Surrogate-model predictions

Formula & System & Theory & Binding energy with the Fermi level at mid-gap [eV] \\
\hline
hafnon, HfSiO4 & one Na atom in place of a host Si atom immediately neighbouring the H_i defect & estimated HSE06 & 2.27 \\